Rough figures, taken from calculations and perturbed at random.

We consider diffusion of the Ge_Y-Vac_Y complex in bixbyite Y2O3 (-2 charge state), for which the approximate hybrid DFT (HSE06) energy of the highest saddle point for an impurity jump is about 2.22 eV.
Going by approximate DFT (r2SCAN), the energy of the highest saddle point for an impurity jump for vanadium migration by the vacancy mechanism in TaC (Fm-3m, rock-salt, on Ta's site, paired with a vacancy of Ta) (remark: The lowest form has the vacancy as far from the guest as the definition allows, so they may repel, and be kept together only by the definition) should be 3.7 eV.
Note on diffusion of the F_O-Vac_O complex in β-Ga2O3 (+1 charge state): energy of the highest saddle point for an impurity jump with approximate DFT (r2SCAN) is 3.11 eV.
The approximate hybrid DFT (HSE06) data give the energy of the highest saddle point for an impurity jump for diffusion of the Ga_Si-Vac_Si complex in 4H-SiC (-1 charge state, unpaired electrons: 2) as 4.7 eV.
The approximate DFT (r2SCAN) number for the energy of the highest saddle point for an impurity jump of diffusion of the Ti_Hf-Vac_Hf complex in monoclinic HfO2 (-4 charge state) is 1.66 eV.
The predicted energy of the highest saddle point for an impurity jump for diffusion of the Al_Zn-Vac_Zn complex in wurtzite ZnO (-1 charge state), using approximate DFT (r2SCAN), is 1.21 eV.
The entry for diffusion of the C_O-Vac_O complex in bixbyite Y2O3 (neutral) records the approximate DFT (r2SCAN) energy of the highest saddle point for an impurity jump as about 2.36 eV.
Within the approximate DFT (r2SCAN) approximation, the energy of the highest saddle point for an impurity jump for Ga migration by the vacancy mechanism in Si (Fd-3m, diamond-cubic, on Si's site, paired with a vacancy of Si, charge -1, unpaired electrons: 2) takes the value about 0.00 eV.
For a system consisting of diffusion of the N_O-Vac_O complex in rutile SnO2 (+1 charge state), the approximate hybrid DFT (HSE06) energy of the highest saddle point for an impurity jump is about 2.45 eV.
The approximate DFT (r2SCAN) energy of the highest saddle point for an impurity jump for diffusion of the Zn_Ta-Vac_Ta complex in bcc Ta is 1.01 eV.
The table lists the approximate hybrid DFT (HSE06) energy of the highest saddle point for an impurity jump for diffusion of the Y_Al-Vac_Al complex in wurtzite AlN (-3 charge state) as 0.9 eV.
